CuAl2SbO6 (I4_1/amd), antimony self-interstitial, in the growth regime where the defect forms most readily by ML-r²SCAN with HSE06 band edges (remark: further charges may be stable) => formation energy with Fermi level in mid gap 6.0 eV
BAs2 (P2_1/c), carbon at the arsenic position, in the growth regime where the defect forms most readily by ML-r²SCAN+rVV10 with HSE06 band edges (remark: further charges may be stable) => formation energy with Fermi level in mid gap 2.0 eV
BiSb7Te12 (C2/m), actinium at the bismuth position, in the growth regime where the defect forms most readily by ML-r²SCAN+rVV10 with HSE06 band edges (remark: further charges may be stable) => formation energy with Fermi level in mid gap 0.6 eV
K3Y3AgMg4GaSe3S9 (P3), phosphorus at the sulfur position by an ML model of the study of a defect (r²SCAN, against HSE06's band edges, with one trapped carrier's self-interaction removed) (remark: further charges may be stable) => defect's formation energy in mid-gap, under the growth that favours it 2.1 eV
Ag2ZnSiS4 (Cm), dysprosium at the silver position by an ML model of the study of a defect (r²SCAN, against HSE06's band edges) (remark: further charges may be stable) => defect's formation energy in mid-gap, under the growth that favours it 2.5 eV
LiYOSe (C2/c), Li on Y's site, in the growth that favours it most by ML-r²SCAN with HSE06 band edges (remark: further charges may be stable) => formation energy with Fermi level in mid gap 0.8 eV
Li2MgBr4 (Cmmm), iridium at the lithium position, in the growth regime where the defect forms most readily by ML-r²SCAN with HSE06 band edges (remark: further charges may be stable) => formation energy with Fermi level in mid gap 2.2 eV
HfSnS3 (Pnma), antimony at the tin position, in the growth regime where the defect forms most readily by ML-r²SCAN+rVV10 with HSE06 band edges (remark: further charges may be stable) => formation energy with Fermi level in mid gap 0.2 eV
SbAs3Se6 (P2_1/m), bismuth at the selenium position, in the growth regime where the defect forms most readily by ML-r²SCAN+rVV10 with HSE06 band edges (remark: further charges may be stable) => formation energy with Fermi level in mid gap 1.0 eV
Lu2CdS4 thiospinel, barium at the cadmium position, in the growth regime where the defect forms most readily by ML-r²SCAN with HSE06 band edges (remark: further charges may be stable) => formation energy with Fermi level in mid gap 1.5 eV
La2MgGeO6 (R-3), aluminum at the magnesium position, in the growth regime where the defect forms most readily by ML-r²SCAN with HSE06 band edges (remark: further charges may be stable) => formation energy with Fermi level in mid gap 0.1 eV
Cu2CdSiTe4 (I-42m), silicon-on-copper antisite defect, in the growth regime where the defect forms most readily by ML-r²SCAN+rVV10 with HSE06 band edges (remark: further charges may be stable) => formation energy with Fermi level in mid gap 2.3 eV
ZnBe4Te5 (I-4m2), Se on Te's site by an ML model of the study of a defect (r²SCAN+rVV10, against HSE06's band edges) (remark: further charges may be stable) => defect's formation energy in mid-gap, under the growth that favours it 0.1 eV
Rb2Pd3Se4 (Fddd), barium at the rubidium position, in the growth regime where the defect forms most readily by ML-r²SCAN+rVV10 with HSE06 band edges (remark: further charges may be stable) => formation energy with Fermi level in mid gap 0.7 eV
AlSi8As (Pmn2_1), hydrogen interstitial defect, in the growth regime where the defect forms most readily by ML-r²SCAN with HSE06 band edges (remark: further charges may be stable) => formation energy with Fermi level in mid gap 1.9 eV
BaYCuSe3 (Cmcm), lanthanum at the barium position, in the growth regime where the defect forms most readily by ML-r²SCAN+rVV10 with HSE06 band edges (remark: further charges may be stable) => formation energy with Fermi level in mid gap 0.3 eV
Ag2HgGeTeS3 (Cm), nickel interstitial defect by an ML model of the study of a defect (r²SCAN+rVV10, against HSE06's band edges) (remark: further charges may be stable) => defect's formation energy in mid-gap, under the growth that favours it 1.2 eV
Lu2Si2O7 (P4_32_12), fluorine interstitial defect by an ML model of the study of a defect (r²SCAN, against HSE06's band edges) (remark: further charges may be stable) => defect's formation energy in mid-gap, under the growth that favours it 1.0 eV
Ca4HfZr3S12 (R3), fluorine at the sulfur position by an ML model of the study of a defect (r²SCAN, against HSE06's band edges) (remark: further charges may be stable) => defect's formation energy in mid-gap, under the growth that favours it 0.4 eV
SrO (Fm-3m), F on O's site, in the growth that favours it most by ML-r²SCAN with HSE06 band edges (remark: further charges may be stable) => formation energy with Fermi level in mid gap -1.2 eV
Ag2BeSnSe4 (I-4), neodymium at the silver position, in the growth regime where the defect forms most readily by ML-r²SCAN+rVV10 with HSE06 band edges (remark: further charges may be stable) => formation energy with Fermi level in mid gap 2.3 eV
SiC (R3m), boron at the silicon position by an ML model of the study of a defect (r²SCAN, against HSE06's band edges) (remark: further charges may be stable) => defect's formation energy in mid-gap, under the growth that favours it 1.6 eV
Zn3Al2Se6 (C2), lithium at the aluminum position, in the growth regime where the defect forms most readily by ML-r²SCAN+rVV10 with HSE06 band edges (remark: further charges may be stable) => formation energy with Fermi level in mid gap 0.8 eV
AlN (P6_3mc), magnesium at the aluminum position by an ML model of the study of a defect (r²SCAN, against HSE06's band edges, with one trapped carrier's self-interaction removed) (remark: further charges may be stable) => defect's formation energy in mid-gap, under the growth that favours it 0.5 eV
GeIrSe (P21), S on Se's site, in the growth that favours it most by ML-r²SCAN with HSE06 band edges (remark: further charges may be stable) => formation energy with Fermi level in mid gap 0.1 eV
C36H34O2 (P-1), interstitial F by an ML model of the study of a defect (r²SCAN, against HSE06's band edges) (remark: further charges may be stable) => defect's formation energy in mid-gap, under the growth that favours it 1.6 eV
GaAl7N8 (Cm), oxygen at the nitrogen position, in the growth regime where the defect forms most readily by ML-r²SCAN with HSE06 band edges (remark: further charges may be stable) => formation energy with Fermi level in mid gap 0.6 eV
Si3N4 (Fd-3m), hydrogen interstitial defect, in the growth regime where the defect forms most readily by ML-r²SCAN with HSE06 band edges (remark: further charges may be stable) => formation energy with Fermi level in mid gap 2.7 eV
RaBi2O4 (C2/m), N on O's site, in the growth that favours it most by ML-r²SCAN+rVV10 with HSE06 band edges (remark: further charges may be stable) => formation energy with Fermi level in mid gap 3.0 eV
α-Bi2Mo3O12, hydrogen interstitial defect by an ML model of the study of a defect (r²SCAN, against HSE06's band edges) (remark: further charges may be stable) => defect's formation energy in mid-gap, under the growth that favours it -0.1 eV
Sr6Y2Al4O15 (C2), antimony at the yttrium position, in the growth regime where the defect forms most readily by ML-r²SCAN with HSE06 band edges (remark: further charges may be stable) => formation energy with Fermi level in mid gap 0.6 eV
Ba2BiInS5 (Cmc21), Pb on Bi's site, in the growth that favours it most by ML-r²SCAN+rVV10 with HSE06 band edges (remark: further charges may be stable) => formation energy with Fermi level in mid gap 0.0 eV